Rough figures, taken from calculations and perturbed at random

| compound | space group | system | functional | remark | result |
|---|---|---|---|---|---|
| monoclinic ordered Hf0.5Zr0.5O2 | Pc, no. 7 | Sr incorporated on the Hf sublattice neighboring H in an interstitial position, modeled as an ordered alloy | approximate HSE06 hybrid DFT | - | E(3-/1-) - E_VBM 4.36 eV |
| monoclinic ZrO2 | P2_1/c, no. 14 | O vacancy defect neighboring a Zr vacancy defect | approximate HSE06 hybrid DFT | v_Zr can rearrange into a lower defect | pairing energy (energy released on pairing) for (Vac_{O}-Vac_{Zr})³⁻ from Vac_{O}¹⁺ + Vac_{Zr}⁴⁻ 1.81 eV |
| bixbyite In2O3 | Ia-3 | F on O's site next to a vacancy of In | approximate HSE06 hybrid DFT | the host may rearrange around F_O–v_In(+1) | pairing energy (energy released on pairing) for (F_{O}-Vac_{In})¹⁺ from F_{O}¹⁺ + Vac_{In}⁰ 0.99 eV |
| alpha-Al2O3 | - | N incorporated on the O sublattice neighboring an Al vacancy defect | approximate HSE06 hybrid DFT | N_O–v_Al(+1) can rearrange into a lower defect; N_O–v_Al can rearrange into a lower defect | E(0/1+) - E_VBM 2.04 eV |
| CdTe | - | As incorporated on the Te sublattice neighboring H in an interstitial position | approximate HSE06 hybrid DFT | - | pairing energy (energy released on pairing) for neutral defects 2.22 eV |
| monoclinic InGaZnO4 | P2/m, no. 10 | Hf incorporated on the In sublattice neighboring Mg incorporated on the Zn sublattice, modeled as an ordered alloy | approximate HSE06 hybrid DFT | - | pairing energy (energy released on pairing) for (Hf_{In}-Mg_{Zn})¹⁺ from Hf_{In}¹⁺ + Mg_{Zn}⁰ -0.49 eV |
| InP | - | Be incorporated on the In sublattice neighboring Sn incorporated on the In sublattice | approximate HSE06 hybrid DFT | - | pairing energy (energy released on pairing) for (Be_{In}-Sn_{In})⁰ from Be_{In}¹⁻ + Sn_{In}¹⁺ 0.79 eV |
| baddeleyite-type HfO2 | - | Ti incorporated on the Hf sublattice neighboring a native O interstitial | approximate HSE06 hybrid DFT | - | pairing energy (energy released on pairing) for (Ti_{Hf}-O_{i})³⁻ from Ti_{Hf}¹⁻ + O_{i}²⁻ 0.3 eV |
| beta-Ga2O3 | C2/m | Cl on O's site next to Zr on Ga's site | approximate HSE06 hybrid DFT | - | pairing energy (energy released on pairing) for neutral defects -0.75 eV |
| h-BN | P63/mmc | Mg on B's site next to Si on B's site | approximate HSE06 hybrid DFT | - | pairing energy (energy released on pairing) for neutral defects 3.83 eV |
| 3C-SiC | - | B incorporated on the Si sublattice | approximate HSE06 hybrid DFT | - | E(1-/0) - E_VBM 0.4 eV |
| tetragonal TiO2 | P4_2/mnm, no. 136 | Ar interstitial migration, rutile, q=0 | approximate HSE06 hybrid DFT | In r2SCAN a form with the displaced host atom further from the guest, or the host further rearranged, lies up to 0.3 eV below the lowest compact form | migration energy (E_m) parallel to [0 0 1] 0.88 eV |
| Si | - | Pt substitutional neighboring a Sb substitutional | approximate HSE06 hybrid DFT | - | E_CBM - E(1-/0) 0.25 eV |
| zircon (ZrSiO4) | - | P incorporated on the Si sublattice neighboring P incorporated on the Si sublattice | approximate HSE06 hybrid DFT | - | E(0/2+) - E_VBM 5.51 eV |
| W | Im-3m | O migration by the interstitial mechanism, bcc | approximate r2SCAN meta-GGA | - | migration barrier in all three dimensions 0.06 eV |
| alpha-quartz SiO2 | - | Si vacancy defect neighboring Li in an interstitial position | approximate HSE06 hybrid DFT | the atom fills the vacancy; v_Si–Li_i(-3) may not be converged; v_Si(-4) may not be converged | pairing energy (energy released on pairing) for (Vac_{Si}-Li_{i})³⁻ from Vac_{Si}⁴⁻ + Li_{i}¹⁺ 5.98 eV |
| 2H-MoS2 | P63/mmc | N on S's site next to a vacancy of Mo | approximate HSE06 hybrid DFT | the host may rearrange around N_S–v_Mo(-2); N_S–v_Mo can rearrange into a lower defect | pairing energy (energy released on pairing) for (N_{S}-Vac_{Mo})²⁻ from N_{S}¹⁻ + Vac_{Mo}¹⁻ 0.1 eV |
| ZnO | - | N incorporated on the O sublattice neighboring Na incorporated on the Zn sublattice | approximate HSE06 hybrid DFT | N_O–Na_Zn(+4) may not be converged | E(2+/4+) - E_VBM 0.57 eV |
| tetragonal SnO | - | F incorporated on the O sublattice neighboring N incorporated on the O sublattice | approximate HSE06 hybrid DFT | - | pairing energy (energy released on pairing) for Fermi energy at the valence band edge 0.41 eV |
| cubic TiC | Fm-3m, no. 225 | migration of the Mg_{Ti}–Vac_{Ti} pair, rock-salt | approximate r2SCAN meta-GGA | The search reached its limit of time before it had tried every likely hop, so a lower path is likelier than usual; In r2SCAN the search met a form with two or more host atoms on other elements' sites, 3.7 eV under the path's top; The C atoms round a vacancy of Ti can bond to each other in many ways, of which a search meets only some | migration barrier in all three dimensions 5.98 eV |
| GaN | - | Ca incorporated on the Ga sublattice neighboring Sn incorporated on the Ga sublattice | approximate HSE06 hybrid DFT | - | E(0/1+) - E_VBM -0.07 eV |
| hexagonal WS2 | P6_3/mmc, no. 194 | La interstitial migration, bulk 2H, q=+3 | approximate r2SCAN meta-GGA | r2SCAN's barrier changed by -0.44 eV from the smaller supercell to the larger, so it may not be converged in the cell's size | barrier to migration along the (0 0 1) plane 1.77 eV |